Surrogate-model predictions

[estimated HSE06] baddeleyite-type HfO2, silicon substituting for oxygen beside fluorine substituting for oxygen: charge-conserving binding energy for F_O(+1) + Si_O(+4) → F_O–Si_O(+5) = -0.54 eV
[ML-predicted HSE06] monoclinic ZrO2 in P21/c, nearest-neighbor pair of a beryllium interstitial and carbon substituting for zirconium: binding energy associated with C_Zr(+2) + Be_i(+2) → C_Zr–Be_i(+4) = 0.82 eV